In place of calculations or measurements, all entries below give a machine-learned model's estimate of what the named method would yield. Some random noise has been added.

If ML-DFT-HSE06 is used for a pair made of S replacing N and Nb at an interstitial site in beta-silicon nitride, the resulting pairing energy (positive = bound) for neutral pair from neutral constituents is about 0.37 eV.
The ML-DFT-HSE06 result for the binding energy (positive if they attract) (between neutral defects) of Sb on Al's site next to interstitial B in α-Al2O3 (R-3c) is 1.9 eV.
If ML-DFT-HSE06 is used for a complex of gold at an interstitial site and chromium at an interstitial site in HfO$_2$ (Pca2$_1$), the resulting binding energy (neutral pair from neutral constituents, isolated defects minus complex) is about 3.2 eV.
System: a beryllium-for-scandium substitution adjacent to a tungsten interstitial in cubic Sc2O3; functional: ML-DFT-HSE06; binding energy E_b (neutral pair from neutral constituents, positive = bound): 5.6 eV.
The value we adopt for the ML-DFT-HSE06 binding energy for neutral defects (isolated defects minus complex) of Cu on Sn's site next to interstitial N in alpha-SnO (P4/nmm) is 0.58 eV.
The Eb (isolated defects minus complex) for neutral pair from neutral constituents for the iron-bromine pair (FeSi–BrC) in 3C-silicon carbide (F-43m, no. 216), according to ML-DFT-HSE06, is 3.1 eV.
The table lists the ML-DFT-HSE06 binding energy of the complex (neutral pair from neutral constituents, energy released on pairing) for the (Ta_i–C_i) defect complex in 3C-SiC (F-43m, no. 216) as 2.0 eV.
Estimated E_b for neutral defects (positive means attraction) for the Nb–Pd complex (Nbᵢ–Pdᵢ) in orthorhombic HfO₂ (Pca2₁) (ML-DFT-HSE06): about 1.61 eV.
In ML-DFT-HSE06, the binding energy for neutral pair from neutral constituents (energy released on pairing) associated with a vacancy of O next to Se on O's site in rutile GeO2 (P42/mnm) is 0.5 eV.
In ML-DFT-HSE06, the binding energy (> 0 is attractive) for neutral pair from neutral constituents associated with Bi_N-Sr_B in h-BN (P63/mmc) is 3.8 eV.
Checked the ML-DFT-HSE06 association energy (energy released on pairing) for neutral defects for Hf replacing Si paired with Te replacing C in 4H-silicon carbide (P6_3mc) and got about 0.7 eV.
Method: ML-DFT-HSE06; property: pair binding energy (neutral pair from neutral constituents, energy released on pairing); structure: lithium at the aluminum position paired with interstitial molybdenum in AlN; value: about 8.13 eV.
Within the ML-DFT-HSE06 approximation, the E_bind (neutral pair from neutral constituents, positive means attraction) for the Cl_O–F_i center in cuprite (red copper oxide) takes the value 2.09 eV.
The ML-DFT-HSE06 functional places the binding energy of the complex (neutral defects, positive means attraction) for the Ag_i-Sb_As complex in CuAu-type In0.5Ga0.5As (chemically ordered alloy) at -0.1 eV.
We consider a vacancy of O next to interstitial W in cubic Sc2O3 (Ia-3), for which the ML-DFT-HSE06 pair binding energy for neutral pair from neutral constituents (positive = bound) is about 1.1 eV.
